Compound, Symmetry, Case, Theory, Ionization potential (IP) [eV]
VSbO5(100) slab, "C2/c, #15", from the bulk band edges, ML-DFT-r2SCAN, 8.50
chromium aluminum oxide CrAlO3, "R-3c, #167", "(10-14) slab, from the bulk band edges", ML-DFT-HSE06, 7.88